Estimated by a model fitted to DFT

With ML-estimated HSE06 hybrid DFT, we obtain for a Ni interstitial paired with a Ni interstitial in 4H-carborundum a binding energy Eb (neutral pair from neutral constituents, isolated defects minus complex) of 0.59 eV.
With surrogate HSE06 hybrid DFT, we obtain for a substitutional Ba impurity at the Hf site paired with a substitutional Re impurity at the Hf site in monoclinic hafnium(IV) oxide (space group P2_1/c) a binding energy Eb (neutral pair from neutral constituents, isolated defects minus complex) of 4.42 eV.